Q: What does ML-r2SCAN give for HfMoB2 (Amm2, #38)?
A: The shear modulus is 205 GPa.

Q: What does ML-r2SCAN give for Sr6TeO6F6 (R-3)?
A: The shear modulus is 38.7 GPa.